ML-r2SCAN predicts that Sc6Ga2SiS14 (R3m) (temperature: 300) has an isotopically pure average lattice thermal conductivity at 300 K (r2SCAN, BTE) of 4.2 W/m-K.

ML-r2SCAN+rVV10 gives SrCaMgSbAs (Cmc2_1, orthorhombic) (calculated at 300 K) an isotopically pure κph of 2.59 W/m-K.

ML-r2SCAN gives CuCdF4 (I4/mcm, tetragonal) (calculated at 300 K) an isotopically pure κph of 3.8 W/m-K.

ML-r2SCAN gives La6MnSn2S14 (P3, trigonal) an isotopically pure average lattice thermal conductivity at 300 K (r2SCAN, BTE) of 1.37 W/m-K.

ML-r2SCAN+rVV10 predicts that Ga4Te3Se (P6_3/mmc, hexagonal) (calculated at 300 K) has an isotopically pure κph of 9.8 W/m-K.

ML-r2SCAN predicts that Cs2Mg3SiP4 (Ibam, orthorhombic) (temperature: 300) has an isotopically pure average lattice thermal conductivity at 300 K (r2SCAN, BTE) of 2.37 W/m-K.

ML-r2SCAN gives Ba6Y2Al4O15 (C2, monoclinic) an isotopically pure average lattice thermal conductivity at 300 K (r2SCAN, BTE) of 1.26 W/m-K.

ML-r2SCAN predicts that TaNb2B3O12 (I4_1/amd, tetragonal) (calculated at 300 K) has an isotopically pure κph of 30.0 W/m-K.

ML-r2SCAN gives Y3Ga2SbO9 (P2/m, monoclinic) an isotopically pure average lattice thermal conductivity at 300 K (r2SCAN, BTE) of 4.1 W/m-K.

ML-r2SCAN gives ytterbium orthoaluminate (YbAlO3) (R-3c, rhombohedral) (calculated at 300 K) an isotopically pure κph of 8.6 W/m-K.

ML-r2SCAN+U+rVV10 predicts that indium oxychloride (InOCl) (P4/nmm, tetragonal) (calculated at 300 K) has an isotopically pure κph of 6.2 W/m-K.

ML-r2SCAN predicts that MgZnO2 (Cmmm, orthorhombic) has an isotopically pure average lattice thermal conductivity at 300 K (r2SCAN, BTE) of 29.9 W/m-K.

ML-r2SCAN+U gives CuVO(PO4) (Cc, monoclinic) (calculated at 300 K) an isotopically pure κph of 3.4 W/m-K.

ML-r2SCAN predicts that Y2Hf2O5Se2 (P2_1/c, monoclinic) (calculated at 300 K) has an isotopically pure κph of 5.7 W/m-K.

ML-r2SCAN predicts that HfFeRuSn (R32) (temperature: 300) has an isotopically pure average lattice thermal conductivity at 300 K (r2SCAN, BTE) of 11.2 W/m-K.

ML-r2SCAN+U predicts that CoSbAsO6 (P-31c, trigonal) (calculated at 300 K) has an isotopically pure κph of 12.0 W/m-K.

ML-r2SCAN gives alpha-oxalic acid (calculated at 300 K) an isotopically pure κph of 2.70 W/m-K.

ML-r2SCAN predicts that AcY2Ga2B3O12 (Amm2, orthorhombic) (calculated at 300 K) has an isotopically pure κph of 4.7 W/m-K.

ML-r2SCAN predicts that MgCa2O3 (Cmc21) (temperature: 300) has an isotopically pure average lattice thermal conductivity at 300 K (r2SCAN, BTE) of 15.1 W/m-K.

ML-r2SCAN+rVV10 predicts that Mg3Te2O (Immm, orthorhombic) (calculated at 300 K) has an isotopically pure κph of 2.84 W/m-K.

ML-r2SCAN gives TlY(TeO3)2 (R3m, rhombohedral) an isotopically pure average lattice thermal conductivity at 300 K (r2SCAN, BTE) of 0.92 W/m-K.

ML-r2SCAN gives ordered inverse spinel zinc orthotitanate (calculated at 300 K) an isotopically pure κph of 5.4 W/m-K.

ML-r2SCAN+rVV10 gives BeNiTeSe (P-4m2, tetragonal) (calculated at 300 K) an isotopically pure κph of 23.3 W/m-K.

ML-r2SCAN+rVV10 predicts that Cs3Rb2Lu5Cd5Se15 (Cmcm) has an isotopically pure average lattice thermal conductivity at 300 K (r2SCAN, BTE) of 0.81 W/m-K.